Estimated by a model fitted to DFT

Pm-3m Sc3InN(100) on P21/m HfTe3(001) by ML-r2SCAN+rVV10 -> work of separation 1.81 J/m²
yttrium(0001) coating on Al-terminated Ti<sub>2</sub>AlN(0001) by ML-r2SCAN+rVV10 (remark: this method has passed no lab check, and failed one on pairs that react) -> work of separation 2.78 J/m²
tetragonal yttrium disilicide (103)/molybdenum(110) junction by ML-r2SCAN+rVV10 -> work of separation 3.64 J/m²
SrZn<sub>2</sub>P<sub>2</sub>(0001)/cubic copper(I) iodide (111)B junction by ML-r2SCAN+rVV10 -> work of separation 0.64 J/m²